Estimates, from a fitted model

For each compound: ML-estimated electron affinity [electron volts]; ML-estimated Debye temperature [K]
BeC4N6 (Pnma) is 2.19 361
Cs0.9Na0.1K2Sb (Fm-3m) is 1.12 150
K2RbP (Fm-3m) is 1.05 202
Ge0.19Sn0.76Te is 4.08 182
Ba0.08Sr0.92CaGaGeN is 2.27 331
magnesium germanium phosphide is 3.75 400
MgP2N4 (R-3) is 1.63 813
AsI3H5CN2 is 3.84 149
FeH12I4Cl8F2 is 3.72 168
ZrS0.8Te1.2 is 4.88 211
BaTe4Cu2Ge (P3_1) is 4.04 193
OH6NSnF3 is 2.07 267
antimony phosphide is 4.22 253
Zn1.4Sn0.6N2 is 4.31 464
CsC (Pm-3m) is 0.79 125
Ir2S2.97Se0.03 is 4.91 354
Sr9Ga4As9P is 2.50 261
AuSi3Se6 is 4.32 184
Y4InAgS8 is 3.67 280
Rb3Cu2F7 is 3.46 270
SrAg2GeSe4 is 4.32 176
CH6NTiCl3 (Pc) is 3.90 250
BaNi2GeSe4 is 4.21 226
Rb0.06Cs0.94F is -0.81 172
Ba2Sr4Ga3Sb7 is 2.99 200
thallic sulfide (C2/c) is 3.70 141
KBeN is 0.81 468
GeH7C2NCl5 is 2.88 190
EuBr0.16I1.84 is 2.67 134
CH6NRuCl3 is 3.69 233
Cd0.97Zn0.03Se is 4.97 185
Br3CH5InN2 is 3.47 167